Surrogate-model predictions

{"compound": "monoclinic hafnium dioxide", "system": "pair made of Sr replacing Hf and Cr in an interstitial position", "method": "surrogate HSE06 hybrid DFT", "E_bind (neutral defects, isolated defects minus complex) [eV]": 5.56}